GeIrSe [P21], C on Se's site | ML-HSE06 hybrid DFT (remark: further charges may be stable) | transition level above valence band (0/-1): 0.54 eV
monoclinic PbLi2GeSe4 [Cm], vacant Ge site | ML-r2SCAN with HSE06 band edges (remark: further charges may be stable) | transition level above valence band (0/-1): 1.20 eV
orthorhombic SnAg2Te2Se [Cmc21], substitutional N on the Te site | ML-HSE06 hybrid DFT (remark: further charges may be stable) | transition level above valence band (0/-1): 0.08 eV
InGa2N3 [Cmc21], C on N's site | ML-r2SCAN with HSE06 band edges (remark: further charges may be stable) | transition level above valence band (0/-1): 0.87 eV
Hg4V2O9 [P21], Si on V's site | ML-HSE06 hybrid DFT (remark: further charges may be stable) | transition level above valence band (0/-1): 0.59 eV
Li2(NH3)2AsH [P1], Li vacancy | ML-HSE06 hybrid DFT (remark: further charges may be stable) | transition level above valence band (0/-1): 0.64 eV
Sc2S3 [C2/m], Mg on Sc's site | ML-HSE06 hybrid DFT (remark: further charges may be stable) | transition level above valence band (0/-1): 0.01 eV
Ba4PtMgO6 [Cmcm], Mg vacancy | ML-HSE06 hybrid DFT (remark: further charges may be stable) | transition level above valence band (0/-1): 0.47 eV
rhombohedral ordered ZnSe0.2S0.8 [R3m], substitutional Co on the Se site | ML-r2SCAN+rVV10 with HSE06 band edges (remark: further charges may be stable) | transition level above valence band (0/-1): 1.94 eV
tetragonal ordered CdSn0.5Ge0.5P2 [I-4], substitutional In on the Cd site | ML-HSE06 hybrid DFT (remark: further charges may be stable) | transition level above valence band (0/-1): 1.63 eV
cubic ordered Cd0.25Zn0.75Te [P-43m], substitutional Mg on the Zn site | ML-HSE06 hybrid DFT (remark: further charges may be stable) | transition level above valence band (0/-1): 2.30 eV
SrZnCdSO2 [P3c1], In on Cd's site | ML-r2SCAN with HSE06 band edges (remark: further charges may be stable) | transition level above valence band (0/-1): 2.66 eV
monoclinic RbCsGeS3 [C2], S-on-Rb antisite defect | ML-DD-RSH-CAM (remark: further charges may be stable) | transition level above valence band (0/-1): 2.15 eV
orthorhombic calcium thiosilicate [Pnma], substitutional Hg on the Ca site | ML-HSE06 hybrid DFT (remark: further charges may be stable) | transition level above valence band (0/-1): 3.57 eV
monoclinic NbLi5O5 [C2/m], substitutional Mg on the O site | ML-HSE06 hybrid DFT (remark: further charges may be stable) | transition level above valence band (0/-1): 4.06 eV
monoclinic ScBiS3 [P21/m], substitutional Pd on the Bi site | ML-r2SCAN+rVV10 with HSE06 band edges (remark: further charges may be stable) | transition level above valence band (0/-1): 0.60 eV
orthorhombic AlCdPSe [Cmmm], substitutional Si on the Al site | ML-DD-RSH-CAM (remark: further charges may be stable) | transition level above valence band (0/-1): 2.65 eV
orthorhombic magnesium silicon arsenide [Pmc21], substitutional F on the As site | ML-r2SCAN with HSE06 band edges (remark: further charges may be stable) | transition level above valence band (0/-1): 1.02 eV
trigonal stannic sulfide [P-3m1], substitutional F on the S site | ML-DD-RSH-CAM (remark: further charges may be stable) | transition level above valence band (0/-1): 2.41 eV
Y3CuGeSe7 [P63], Al on Ge's site | ML-r2SCAN with HSE06 band edges (remark: further charges may be stable) | transition level above valence band (0/-1): 0.12 eV
monoclinic Sn2CuBaP3 [P21/m], vacant Cu site | ML-r2SCAN with HSE06 band edges (remark: further charges may be stable) | transition level above valence band (0/-1): 0.01 eV
SrCa5Te6 [C2/m], Sr vacancy | ML-HSE06 hybrid DFT (remark: further charges may be stable) | transition level above valence band (0/-1): 0.26 eV
AlTaO4 [C2/m], W on Ta's site | ML-r2SCAN with HSE06 band edges (remark: further charges may be stable) | transition level above valence band (0/-1): 5.41 eV
orthorhombic Ga2Mg2Se5 [Amm2], substitutional N on the Se site | ML-r2SCAN+rVV10 with HSE06 band edges (remark: further charges may be stable) | transition level above valence band (0/-1): 0.36 eV
trigonal MoPdBaO6 [P312], Pd-on-Ba antisite defect | ML-r2SCAN with HSE06 band edges (remark: further charges may be stable) | transition level above valence band (0/-1): 1.90 eV
orthorhombic Ba5SiBi2 [Pnma], substitutional Sn on the Bi site | ML-HSE06 hybrid DFT (remark: further charges may be stable) | transition level above valence band (0/-1): 0.29 eV
BiSbTe3 [R3m], Sr on Bi's site | ML-HSE06 hybrid DFT (remark: further charges may be stable) | transition level above valence band (0/-1): 0.00 eV
tetragonal ordered CuIn0.5Ga0.5S2 [I-4], substitutional O on the S site | ML-HSE06 hybrid DFT (remark: further charges may be stable) | transition level above valence band (0/-1): 1.91 eV
rhombohedral SrB4N5H [R-3m], vacant N site | ML-HSE06 hybrid DFT (remark: further charges may be stable) | transition level above valence band (0/-1): 3.93 eV
triclinic ordered Hf0.5Zr0.5O2 [P-1], substitutional Al on the Hf site | ML-r2SCAN with HSE06 band edges (remark: further charges may be stable) | transition level above valence band (0/-1): 1.11 eV
monoclinic SiS4 [C2/c], substitutional As on the S site | ML-r2SCAN+rVV10 with HSE06 band edges (remark: further charges may be stable) | transition level above valence band (0/-1): 1.84 eV
KAsF6 [R-3m], F vacancy | ML-r2SCAN with HSE06 band edges (remark: further charges may be stable) | transition level above valence band (0/-1): 5.46 eV